- rhombohedral barium arsenate (Ba3(AsO4)2) in R-3m, no. 166, N_As, in the growth that favours it most: ML-r2SCAN with HSE06 band edges (remark: further charges may be stable) formation energy E_f of the defect with charge +1 for a Fermi level at the top of the valence band 1.2 eV
- hexagonal S2Be in P63mc, no. 186, Al_Be, in the growth that favours it most: ML-r2SCAN+rVV10 with HSE06 band edges (remark: further charges may be stable) formation energy E_f of the defect with charge +1 for a Fermi level at the top of the valence band 0.3 eV
- tetragonal BaCu2O2 in I41/amd, no. 141, Ge_Cu, in the growth that favours it most: ML-r2SCAN with HSE06 band edges (remark: further charges may be stable) formation energy E_f of the defect with charge +1 for a Fermi level at the top of the valence band 1.0 eV
- cubic ordered Mg0.25Hg0.75Se in P-43m, no. 215, H_i, in the growth that favours it most: ML-r2SCAN+rVV10 with HSE06 band edges (remark: further charges may be stable) formation energy E_f of the defect with charge +1 for a Fermi level at the top of the valence band 0.5 eV
- RhSnS in P21/c, Br on S's site, in the growth that favours it most: ML-r2SCAN with HSE06 band edges (remark: further charges may be stable) formation energy E_f of the defect with charge +1 for a Fermi level at the top of the valence band 1.1 eV
- orthorhombic Na2AgAlP2 in Cmce, no. 64, V_P, in the growth that favours it most: ML-r2SCAN+rVV10 with HSE06 band edges (remark: further charges may be stable) formation energy E_f of the defect with charge +1 for a Fermi level at the top of the valence band 1.0 eV
- monoclinic Sr3B2S6 in C2/c, no. 15, Ge_B, in the growth that favours it most: ML-r2SCAN with HSE06 band edges (remark: further charges may be stable) formation energy E_f of the defect with charge +1 for a Fermi level at the top of the valence band -0.1 eV
- Mg2SnS4 in Pnma, interstitial S, in the growth that favours it most: ML-r2SCAN with HSE06 band edges (remark: further charges may be stable) formation energy E_f of the defect with charge +1 for a Fermi level at the top of the valence band 0.5 eV